Output of a DFT surrogate for real and hypothetical materials (not first-principles results).

According to ML-r²SCAN, MgZnCo4S8 (F-43m) has an electronic permittivity by r2SCAN of 11.
According to ML-r²SCAN, HoScH4 (No. 123) has a shear modulus of 64 GPa.